Values estimated by a neural network for known or invented materials (not simulated directly)

Within ML-r²SCAN with HSE06 band edges, substitutional Ti on the U site in HfUK<sub>2</sub>N<sub>4</sub> (P2/m, no. 10) (remark: further charges may be stable) is found to have an E(1+/0) - E<sub>VBM</sub> of 0.6 eV.